Predictions of a model fitted to DFT.

crystal & theory & remark & interfacial work of separation [J m⁻²] \\
\hline
stack of two I$_2$TeO$_6$ monolayers & ML-r²SCAN+rVV10 & this method failed a lab check & 0.517 \\
stack of two Pd$_2$Te monolayers & ML-r²SCAN+rVV10 & this method failed a lab check & 0.645 \\
stack of two ZrTeS monolayers & ML-r²SCAN+rVV10 & this method failed a lab check & 0.283 \\
stack of two LuAgP$_2$Se$_6$ monolayers & ML-r²SCAN+rVV10 & this method failed a lab check & 0.256 \\
bilayer Nb3SBr7 & ML-r²SCAN+rVV10 & this method failed a lab check & 0.248 \\
bilayer GaSnTe & ML-r²SCAN+rVV10 & this method failed a lab check & 0.243 \\
bilayer CoO(OH) & ML-r²SCAN+rVV10 & this method failed a lab check & 0.877 \\
stack of two Bi$_2$Te$_2$Se monolayers & ML-r²SCAN+rVV10 & this method failed a lab check & 0.294 \\
stack of two CuC$_2$S$_2$O$_6$F$_6$ monolayers & ML-r²SCAN+rVV10 & this method failed a lab check & 0.162 \\
stack of two Lu$_2$SiBr$_2$ monolayers & ML-r²SCAN+rVV10 & this method failed a lab check & 0.233 \\
bilayer CaSb2F12 & ML-r²SCAN+rVV10 & this method failed a lab check & 0.252 \\
stack of two Ta$_2$Te$_3$ monolayers & ML-r²SCAN+rVV10 & this method failed a lab check & 0.352 \\